# Approximate values from a learned model for real and hypothetical materials (not calculations)

Calculations on ZnGaCrO₄ [Imma] with ML-r²SCAN+U yield a maximum phonon frequency of 702 cm⁻¹.
With ML-r²SCAN+U shifted to the HSE06 gap, we obtain for Ce3O4I [Cmcm] a photon energy at which the direct absorption coefficient reaches 1 μm⁻¹ of 3.2 eV.